boron aluminum oxide glass (B0.83Al0.17O1.5) by ML-r2SCAN+rVV10 (remark: a learned potential made the glass) -> average bond length d_avg 1.47 Å
CaRhZn3 (P4/nmm) by ML-r²SCAN -> hyperbolic bandwidth 0.00 eV
CsRb2BP2 (C2/c, No. 15) by ML-r2SCAN+rVV10 -> net magnetic moment μ 0.00 μ_B/atom
NbV3O8 (Cm) by ML-r2SCAN+U and HSE06 -> effective d_33 along the optimum direction 6 pC/N
BaZn2(AsO4)2 (P21/c, No. 14), N_{O} by ML-DD-RSH-CAM (remark: further charges may be stable) -> (0/−) charge transition level below the CBM 3.0 eV
CaYRh6 (C2/m, No. 12) by ML-r²SCAN -> unscreened free-carrier plasma energy ħω_p 3.4 eV
Zr2VAl3 (P4/mmm, No. 123) by ML-r²SCAN -> net magnetic moment μ 0.00 μ_B/atom
BaB2Se6 (C2/m) by ML-r²SCAN -> hole mass parallel to the c-axis 0.8 m_e